Read every value below as a machine-learned estimate of what the stated method would give, not as a calculation or measurement. Some random noise has been added.

According to ML-HSE06, the overall cluster binding energy (all species neutral, positive when more stable than the fully separated parts) for a vacancy with four Te on neighbouring lattice sites in Ge (Fd-3m) equals 9.3 eV.
Next is interstitial Zr in the interfacial region of TaNi2Ga (relaxed from COD 1522471)/Si(110) (remark: an idealized interface), where ML-r2SCAN puts the segregation energy (energy change on moving the dopant from inside the semiconductor to its most stable interface site) at -2.8 eV.
The value we adopt for the ML-r2SCAN energy of segregation (dopant at the optimal interface site minus dopant in the semiconductor) of an interface between ZrSi and Ge(110) containing the Ta_i defect (remark: an idealized interface) is -3.3 eV.
Evaluating the defect-pair binding energy (all species neutral, positive for attraction) for a pair of adjacent defects in Ga2O3 (C2/m) comprising one Pt atom in an interstitial position and O at an interstitial site with ML-HSE06 gives about 3.29 eV.
For an interstitial B atom and a single Au interstitial side by side in GeO2 (P42/mnm) (remark: all defects neutral), ML-HSE06 gives the defect-defect binding energy as 1.2 eV.
Here the best-site segregation energy (interface minus semiconductor interior) for the Nb interstitial where Ca5Si3 meets Ge(111) (remark: an idealized interface) is given by ML-r2SCAN as about -0.99 eV.
Next is the Bi_Ge substitutional defect directly beside C at an interstitial site in SiGe (F-43m), where ML-HSE06 puts the complex binding energy (sum of the two neutral formation energies minus that of the neutral pair) at 1.4 eV.
Modelling a film of Ru(0001) on rock salt-type LiF(001) with B at 6.9 atoms per nm² at the interface (remark: not checked against measurements) with ML-r2SCAN, one finds that the separation energy per unit area (after relaxation, impurity kept on the side that minimizes the energy) is 0.5 J/m2.
In the case of the Ag(111)/wolframite-type InTaO4(010) junction incorporating 0.45 ML of O (remark: this method failed a lab check: a work of adhesion's change between two substrates), the separation energy per unit area (after relaxation, impurity kept on the side that minimizes the energy) from ML-r2SCAN+rVV10 is 1.0 J/m².
For the Ti(0001)-on-Sr-ended SrHfO3(010) (orthorhombic perovskite structure) interface carrying 3.0 atoms/nm² of H (remark: not checked against measurements), ML-r2SCAN gives the relaxed adhesion energy (work per area to split the interface, minimized over which surface keeps the impurity) as 1.69 J/m2.
With the ML-HSE06 functional, the neutral-pair binding energy for a single Cr interstitial and the Ti interstitial in adjacent positions in the SnO lattice works out to -0.95 eV.
In the case of Mo(110) deposited over B impurities at 8.6e14 cm⁻² on rhombohedral perovskite-type LaAlO3(10-10) (remark: not checked against measurements), the relaxed film-substrate work of separation from ML-r2SCAN is 1.0 J/m².
ML-r2SCAN interfacial segregation energy for the YSi (CrB type)/Ge(110) interface with an interstitial Pd atom (remark: an idealized interface): -2.18 eV.
Going by ML-HSE06, the neutral complex binding energy for the nearest-neighbour pair of interstitial Cr and substitutional Y on the Be site in wurtzite BeO should be about 0.5 eV.
If ML-HSE06 is used for H on the Si sublattice and one Pt atom in place of a host Ge atom on neighbouring sites in SiGe, ordered as zinc blende (the real alloy is random) (remark: all defects neutral), the resulting binding energy is about 1.8 eV.
The entry for Rh(111) on Sr2TiO4(001) (K2NiF4 structure) with 1.2e15 H atoms per square centimetre where the two meet (remark: not checked against measurements) records the ML-r2SCAN impurity-modified work of separation as 0.87 J/m2.
ML-r2SCAN puts the energy of segregation (dopant at the optimal interface site minus dopant in the semiconductor) for an interstitial Ni atom sitting between the Ni3Ge (Cu3Au type) film and the Si(001) surface (remark: an idealized interface) at -1.46 eV.
